Learned estimates of DFT results for materials that may not exist (not simulated directly):

* In0.9375Ga0.0625As/In0.375Al0.625Sb on GaSb(001): ML-HSE06+SOC (remark: this method failed a lab check) conduction band offset ΔEc (positive if lower in In0.9375Ga0.0625As) 1.4 eV
* InAlP (In content 31.25%)/SiGe (Ge content 53.125%), coherently strained to (110)-oriented Ge: ML-HSE06+SOC (remark: this method failed a lab check) conduction band offset ΔEc (positive if lower in In0.3125Al0.6875P) -0.1 eV
* In0.125Al0.25Ga0.625N/In0.125Al0.625Ga0.25N, coherently strained to (10−10)-oriented Al0.54Ga0.46N: ML-HSE06+SOC (remark: this method failed a lab check) conduction band offset ΔEc (positive if lower in In0.125Al0.25Ga0.625N) 0.4 eV
* AlGaAs (Al content 6.25%)/Cd0.375Mg0.625S0.75Se0.25, coherently strained to (001)-oriented ZnSe: ML-HSE06+SOC (remark: this method failed a lab check) conduction band offset ΔEc (positive if lower in Al0.0625Ga0.9375As) -0.1 eV
* ZnO/AlGaN (Al content 18.75%), coherently strained to (0001)-oriented Al0.625Ga0.375N: ML-HSE06+SOC (remark: this method failed a lab check) conduction band offset ΔEc (positive if lower in ZnO) 0.6 eV
* SiGe (Ge content 25%)/Si, coherently strained to (001)-oriented Si0.875Sn0.125: ML-HSE06+SOC (remark: this method failed a lab check) conduction band offset ΔEc (positive if lower in Si0.75Ge0.25) -0.2 eV
* InP/AlGaSb (Al content 12.5%), coherently strained to (001)-oriented In0.625Ga0.375As: ML-HSE06+SOC (remark: this method failed a lab check) conduction band offset ΔEc (positive if lower in InP) 0.6 eV
* InAsP (P content 50%)/InP, coherently strained to (001)-oriented GaAs: ML-HSE06+SOC (remark: this method failed a lab check) conduction band offset ΔEc (positive if lower in InAs0.5P0.5) 0.2 eV
* In0.3125Ga0.6875As0.6875P0.3125/InAlAs (In content 87.5%), coherently strained to (001)-oriented AlAs: ML-HSE06+SOC (remark: this method failed a lab check) conduction band offset ΔEc (positive if lower in In0.3125Ga0.6875As0.6875P0.3125) -0.3 eV
* AlAsP (P content 6.25%)/In0.375Al0.5Ga0.125As0.875P0.125, coherently strained to (001)-oriented GaAs: ML-HSE06+SOC (remark: this method failed a lab check) conduction band offset ΔEc (positive if lower in AlAs0.9375P0.0625) 0.1 eV
* AlAsP (P content 6.25%)/ZnSe, coherently strained to (001)-oriented Al0.875Ga0.125As: ML-HSE06+SOC (remark: this method failed a lab check) conduction band offset ΔEc (positive if lower in AlAs0.9375P0.0625) -0.1 eV
* InAs/In0.4375Al0.5625As0.375P0.625 on InP(001): ML-HSE06+SOC (remark: this method failed a lab check) conduction band offset ΔEc (positive if lower in InAs) 0.9 eV
* InGaAs (In content 75%)/AlGaSb (Al content 37.5%), coherently strained to (110)-oriented InP: ML-HSE06+SOC (remark: this method failed a lab check) conduction band offset ΔEc (positive if lower in In0.75Ga0.25As) 0.8 eV
* InP/In0.3125Al0.6875As0.9375Sb0.0625, coherently strained to (110)-oriented InP: ML-HSE06+SOC (remark: this method failed a lab check) conduction band offset ΔEc (positive if lower in InP) 0.4 eV
* CdMgTe (Cd content 12.5%)/CdMgTe (Cd content 75%), coherently strained to (001)-oriented CdTe: ML-HSE06+SOC (remark: this method failed a lab check) conduction band offset ΔEc (positive if lower in Cd0.125Mg0.875Te) -0.6 eV
* Ge/GaSb on GaAs(001): ML-HSE06+SOC (remark: this method failed a lab check) conduction band offset ΔEc (positive if lower in Ge) 0.1 eV
* InAsP (P content 12.5%)/GaAsSb (Sb content 93.75%), coherently strained to (110)-oriented InP: ML-HSE06+SOC (remark: this method failed a lab check) conduction band offset ΔEc (positive if lower in InAs0.875P0.125) 0.7 eV
* AlAs/In0.4375Al0.375Ga0.1875As, coherently strained to (001)-oriented In0.375Al0.625As: ML-HSE06+SOC (remark: this method failed a lab check) conduction band offset ΔEc (positive if lower in AlAs) -0.2 eV
* SiGe (Ge content 90.625%)/SiGe (Ge content 87.5%), coherently strained to (110)-oriented GaAs: ML-HSE06+SOC (remark: this method failed a lab check) conduction band offset ΔEc (positive if lower in Si0.09375Ge0.90625) 0.0 eV
* AlAsP (P content 25%)/Hg0.25Zn0.1875Mg0.5625Se, coherently strained to (001)-oriented InP: ML-HSE06+SOC (remark: this method failed a lab check) conduction band offset ΔEc (positive if lower in AlAs0.75P0.25) -0.3 eV
* AlAsP (P content 18.75%)/Al0.8125Ga0.1875As0.125Sb0.875, coherently strained to (001)-oriented InP: ML-HSE06+SOC (remark: this method failed a lab check) conduction band offset ΔEc (positive if lower in AlAs0.8125P0.1875) 0.4 eV
* ZnS0.3125Se0.5Te0.1875/SiGe (Ge content 75%), coherently strained to (110)-oriented GaAs: ML-HSE06+SOC (remark: this method failed a lab check) conduction band offset ΔEc (positive if lower in ZnS0.3125Se0.5Te0.1875) -0.1 eV
* ZnTe/MgSeTe (Te content 12.5%), coherently strained to (001)-oriented MgSe: ML-HSE06+SOC (remark: this method failed a lab check) conduction band offset ΔEc (positive if lower in ZnTe) -0.4 eV
* GaSb/InPSb (Sb content 12.5%), coherently strained to (001)-oriented GaSb: ML-HSE06+SOC (remark: this method failed a lab check) conduction band offset ΔEc (positive if lower in GaSb) -0.5 eV
* In0.1875Al0.8125P0.8125Sb0.1875/Zn0.3125Cd0.6875S0.9375Se0.0625, coherently strained to (001)-oriented Hg0.3125Mg0.6875S: ML-HSE06+SOC (remark: this method failed a lab check) conduction band offset ΔEc (positive if lower in In0.1875Al0.8125P0.8125Sb0.1875) -0.5 eV
* InAlAs (In content 75%)/In0.5Al0.4375Ga0.0625As, coherently strained to (110)-oriented InP: ML-HSE06+SOC (remark: this method failed a lab check) conduction band offset ΔEc (positive if lower in In0.75Al0.25As) 0.2 eV
* SiGe (Ge content 84.375%)/AlAs0.5P0.4375Sb0.0625, coherently strained to (110)-oriented Ge: ML-HSE06+SOC (remark: this method failed a lab check) conduction band offset ΔEc (positive if lower in Si0.15625Ge0.84375) -0.1 eV
* HgCdTe (Hg content 56.25%)/Zn0.0625Cd0.5625Mg0.375Te, coherently strained to (001)-oriented CdSe0.625Te0.375: ML-HSE06+SOC (remark: this method failed a lab check) conduction band offset ΔEc (positive if lower in Hg0.5625Cd0.4375Te) 1.0 eV
* AlGaAs (Al content 81.25%)/CdMgS (Cd content 12.5%), coherently strained to (001)-oriented GaAs: ML-HSE06+SOC (remark: this method failed a lab check) conduction band offset ΔEc (positive if lower in Al0.8125Ga0.1875As) -0.1 eV
* MgTe/HgZnTe (Hg content 68.75%), coherently strained to (001)-oriented CdTe: ML-HSE06+SOC (remark: this method failed a lab check) conduction band offset ΔEc (positive if lower in MgTe) -1.6 eV
* InGaAs (In content 56.25%)/AlSb, coherently strained to (001)-oriented AlAs: ML-HSE06+SOC (remark: this method failed a lab check) conduction band offset ΔEc (positive if lower in In0.5625Ga0.4375As) 0.5 eV
* AlAs/In0.8125Al0.1875As0.25P0.75, coherently strained to (001)-oriented InP: ML-HSE06+SOC (remark: this method failed a lab check) conduction band offset ΔEc (positive if lower in AlAs) -0.2 eV